# Learned estimates of DFT results for possibly hypothetical materials

When sillenite Bi12SiO20(100) contacted by A15 Nb3Te(100) is calculated with ML-r²SCAN+rVV10 with HSE06 band edges (remark: this method failed a lab check), the electron Schottky barrier is 0.84 eV.
When tetragonal CaMoO4(001) contacted by TaN(10-10) [P-62m] is calculated with ML-r²SCAN+rVV10 with HSE06 band edges (remark: this method failed a lab check), the electron Schottky barrier is 0.53 eV.